These calculated values have been blurred a little, so none is exact

Within approximate HSE06 hybrid DFT, Ta on Hf's site next to interstitial H in HfO2 in Pca21 is found to have a binding energy (positive if they attract) (between neutral defects) of 2.26 eV.
Within approximate HSE06 hybrid DFT, Zn on Al's site next to a vacancy of Al in wurtzite AlN in P63mc (remark: Zn_Al–v_Al can rearrange into a lower defect; v_Al can rearrange into a lower defect) is found to have a binding energy (positive if they attract) (Zn_Al(-1) + v_Al(-2) → Zn_Al–v_Al(-3)) of -0.77 eV.